ZrSe₂Mg (P2, #3), (100) surface plane, from the bulk band edges / ML-r2SCAN+rVV10 / ionization potential 4.06 eV
C₁₂H₁₄O₄S (P2₁, #4), (100) surface plane, from the bulk band edges / ML-r2SCAN+rVV10 / ionization potential 5.52 eV
Tl2Pt(CN)4 (P21/c), (021) surface, from the bulk band edges / ML-DFT (r2SCAN) / ionization potential 6.46 eV
Sr₂CdTeO₆ (P2/m, #10), (101) surface plane, from the bulk band edges / ML-hybrid DFT (HSE06) / ionization potential 5.78 eV
NaCa₂ScO₄ (I4/mmm, #139), (112) surface plane, from the bulk band edges / ML-DFT (r2SCAN) / ionization potential 4.21 eV
BiTcO₅ (P-1, #2), (-114) surface plane, from the bulk band edges / ML-DFT (r2SCAN) / ionization potential 7.65 eV
CaNiCl₅ (P2₁/c, #14), (010) surface plane, from the bulk band edges / ML-hybrid DFT (HSE06) / ionization potential 8.47 eV
Li₂Cr₂GeS₆ (C2/m, #12), (131) surface plane, from the bulk band edges / ML-DFT (r2SCAN) / ionization potential 5.96 eV
LiCuBr₃ (C222₁, #20), (001) surface plane, from the bulk band edges / ML-hybrid DFT (HSE06) / ionization potential 7.63 eV
BaAgPoF (P4/nmm, #129), (001) surface plane, from the bulk band edges / ML-hybrid DFT (HSE06) / ionization potential 4.93 eV
Li₃ClS₂ (Ibam, #72), (121) surface plane, from the bulk band edges / ML-DFT (r2SCAN) / ionization potential 5.22 eV
Tl₂TeS₄ (I4/m, #87), (310) surface plane, from the bulk band edges / ML-r2SCAN+rVV10 / ionization potential 5.18 eV
BaGeSO6 (P312), (0001) surface, from the bulk band edges / ML-hybrid DFT (HSE06) / ionization potential 4.31 eV
Sr₇HfN₆ (Pbcn, #60), (311) surface plane, from the bulk band edges / ML-DFT (r2SCAN) / ionization potential 2.14 eV
RbTmCdSe₃ (Cmcm, #63), (021) surface plane, from the bulk band edges / ML-r2SCAN+rVV10 (remark: 4f levels left out) / ionization potential 5.09 eV
Cu₂ZnSiTe₂Se₂ (Fmm2, #42), (010) surface plane, from the bulk band edges / ML-DFT (r2SCAN) / ionization potential 5.02 eV
HfSn2O6 (P42/mnm), (110) surface, from the bulk band edges / ML-DFT (r2SCAN) / ionization potential 8.15 eV
SiO₂ (R-3c, #167), (11-20) surface plane, from the bulk band edges / ML-hybrid DFT (HSE06) / ionization potential 10.76 eV
LiSbO₂ (R-3, #148), (10-11) surface plane, from the bulk band edges / ML-hybrid DFT (HSE06) / ionization potential 5.87 eV
KSbSeS (P1), (110) surface, from the bulk band edges / ML-r2SCAN+rVV10 / ionization potential 4.50 eV
K2MnSe2 (Ibam), (130) surface, from the bulk band edges / ML-hybrid DFT (HSE06) / ionization potential 3.72 eV
MnGeBO₅ (P-1, #2), (01-1) surface plane, from the bulk band edges / ML-hybrid DFT (HSE06) / ionization potential 8.36 eV
ScSbF₈ (C2/m, #12), (40-5) surface plane, from the bulk band edges / ML-DFT (r2SCAN) / ionization potential 11.21 eV
CuClF₁₀ (Cc, #9), (110) surface plane, from the bulk band edges / ML-hybrid DFT (HSE06) / ionization potential 10.60 eV
Rb₄Ag₂Mo₃Se₃O₉ (P-6, #174), (12-31) surface plane, from the bulk band edges / ML-DFT (r2SCAN) / ionization potential 5.06 eV
Sc(NO₃)₃ (P2₁/c, #14), (121) surface plane, from the bulk band edges / ML-hybrid DFT (HSE06) / ionization potential 9.49 eV
CuSe₃O₉ (Cc, #9), (010) surface plane, from the bulk band edges / ML-hybrid DFT (HSE06) / ionization potential 9.41 eV
ScPO₄ (P2₁/c, #14), (010) surface plane, from the bulk band edges / ML-hybrid DFT (HSE06) / ionization potential 8.97 eV
K₃GeO₃(NH₂) (P-1, #2), (001) surface plane, from the bulk band edges / ML-hybrid DFT (HSE06) / ionization potential 4.55 eV
Sr2InGaO5 (Imma), (130) surface, from the bulk band edges / ML-DFT (r2SCAN) / ionization potential 4.81 eV
LaYO3 (Pnma), (001) surface, from the bulk band edges / ML-DFT (r2SCAN) / ionization potential 5.33 eV
ZrO(SO₄) (Pnma, #62), (001) surface plane, from the bulk band edges / ML-hybrid DFT (HSE06) / ionization potential 9.23 eV